Calculated results with some random noise added

GaN, vacancy–Mn complex (VGa–MnGa)
functional: approximate hybrid DFT (HSE06)
(-1/0) charge transition level above the VBM: 1.46 eV

monoclinic HfO₂, Y–La complex (YHf–LaHf)
functional: approximate hybrid DFT (HSE06)
remark: the host may rearrange around La_Hf–Y_Hf(0)
(-2/0) charge transition level above the VBM: 1.42 eV

β-Si₃N₄ (P6₃/m, no. 176), P–C complex (PSi–CN)
functional: approximate hybrid DFT (HSE06)
(+1/+2) charge transition level above the VBM: 0.27 eV

monoclinic ZrO₂, C–C complex (CO–CO)
functional: approximate hybrid DFT (HSE06)
remark: a level of C_O–C_O may be missing
(+1/+2) charge transition level above the VBM: 3.2 eV

4H-SiC, vacancy–Sc complex (VC–ScSi)
functional: approximate hybrid DFT (HSE06)
(0/+1) charge transition level above the VBM: 1.38 eV

Si, Na–Pt complex (Naᵢ–Pt_Si)
functional: approximate hybrid DFT (HSE06)
(0/+1) charge transition level above the VBM: 0.53 eV

alpha-Al2O3 (R-3c), C on O's site next to Ge on Al's site
functional: approximate hybrid DFT (HSE06)
(0/+1) charge transition level above the VBM: 2.48 eV

alpha-quartz SiO₂, vacancy–Hf complex (VSi–HfSi)
functional: approximate hybrid DFT (HSE06)
remark: the host may rearrange around Hf_Si–v_Si(-1); Hf_Si–v_Si can rearrange into a lower defect
(-1/0) charge transition level above the VBM: 2.44 eV